Approximate values from a learned model for materials that may not exist

SrC2O5 [P-1, #2], Sr_C + C_Sr antisite pair, charge: 0 | ML-r2SCAN | formation energy of a pair of neighbouring anti-site defects: 5.48 eV
BGa3O6 [C2], B and Ga on each other's sites, charge: 0 | ML-r2SCAN | formation energy of a pair of neighbouring anti-site defects: 0.76 eV